# Values estimated by a neural network for materials that may not exist

Au5Ir3Bi2S10 in P2_1/c, no. 14 by ML-r2SCAN → Pugh ratio (K/G) 2.58
In2RhSc in I4/mmm, no. 139 by ML-r2SCAN → C33 119 GPa
TaTe2S in Cmcm, no. 63 by ML-r²SCAN+rVV10 → cohesive energy per atom with spin-orbit coupling (SOC) 4.42 eV per atom
IrPdS4 in P2_1/c, no. 14 by ML-r2SCAN → total DOS at the Fermi energy calculated with SOC 0.520 per eV per atom
Ca2Zr15Ta7Rh24 in P63/mcm by ML-r2SCAN → minimum plasma energy ħω_p 1.98 eV
CoH4IBr2N in Cm, no. 8 by ML-r²SCAN+U+rVV10 → F_vib(50 K) 153.5 meV/atom
NbCaS2N in P2_1/c, no. 14 by ML-r²SCAN shifted to the HSE06 gap → n(589 nm) 3.73
AlGaMg in Pnma, no. 62 by ML-r²SCAN+rVV10 → volume per atom 18.2 A^3/atom
Sc4Ti3MoN8 in R-3m by ML-r2SCAN → largest site-resolved magnetic moment 0.69 μB
Ba4SiP4 in P42/nmc by ML-r²SCAN+rVV10 → energy separation between the two highest valence bands 0.001 eV
RbK2BO3 in Pmmn by ML-r2SCAN → lattice contribution to the static dielectric constant 4.7
Zn2Sc4Ge5 in P2/m, no. 10 by ML-r2SCAN → plasmonic figure of merit −ε′/ε″ at 633 nm 0.03
La8P2N3 in C2/m, no. 12 by ML-r2SCAN → ρ0λ along the best axis 34.2 ×10⁻¹⁶ Ω m²
Ag11Ca28 in Imm2, no. 44 by ML-r2SCAN → compressional wave velocity 3.59 km/s
TlVK2F6 in Immm, no. 71 by ML-HSE06 → predicted direct band gap 3.62 eV
Cu3TeSe3Cl in R3m, at 300 K by ML-r2SCAN → 100 × τ_4ph⁻¹/τ_total⁻¹ for heat-carrying modes 21.2
NiAl(110) [Pm-3m] on Si(100) [Fd-3m], lattice match 3 by ML-r²SCAN+rVV10 → interface dipole 0.07 eV
film of Sb(0001) on Na2O(111) by ML-r²SCAN+rVV10 (remark: this method failed a lab check) → work of adhesion (capped at twice the metal surface energy) 0.312 J/m2
GaPt2CuO6 in C2/m, no. 12 by ML-r²SCAN+U → E(VB) − E(VB−1) in the spin channel of the valence-band maximum 0.304 eV
Ga2Sc2ZnO7 in P6_3mc, no. 186, at a temperature of 300 K by ML-r2SCAN → constant-volume heat capacity 2.81 MJ/(m³ K)
NbRhGa2 in P4/mmm by ML-r2SCAN → C44 102.6 GPa
MnPbCsCl6 in P1, no. 1 by ML-r²SCAN+U+rVV10 → bandgap pressure coefficient αP -63 meV/GPa
GeSn (9.375% Sn)/CdMgS (6.25% Cd), strained to GaAs (110) by ML-HSE06+SOC → predicted band gap of Ge0.90625Sn0.09375 0.394 eV
C14H14Br2CaN2Se in P-1, no. 2 by ML-r²SCAN+rVV10 shifted to the HSE06 gap → birefringence value (Δn) at λ = 589 nm 0.33
AlCu3Au4 in I4/mmm, no. 139 by ML-r2SCAN → Im ε_inter at ħω = 5 eV 4.92
ZnLi2H3 in Cmcm, no. 63 by ML-r2SCAN → net magnetization 0.000 μ_B/atom
Cu3MgSr2 in C2, no. 5 by ML-r2SCAN → Im ε_inter at ħω = 3 eV 5.14
WMnPb2O6 in Fm-3m, no. 225 by ML-r²SCAN+U+rVV10 → net magnetization 0.000 μ_B/atom
FeNi3(100) [Pm-3m] on HfSiS(001) [P4/nmm] by ML-r²SCAN+rVV10 → contact potential difference 0.11 eV
CdMg2SeTe2 in Cmc2_1, no. 36, substitutional Li on the Mg site by ML-r²SCAN+rVV10, against HSE06's band edges → depth of the defect's deepest level from the nearer band edge 0.62 eV
Zr0.63Ga0.23La0.14O1.815 glass by ML-r²SCAN+rVV10 (remark: a learned potential made the glass) → mean bond length 2.154 Å
TaMn4AlAs2Pt5 in Amm2 by ML-r2SCAN → imaginary part of the dielectric function at 633 nm 21.2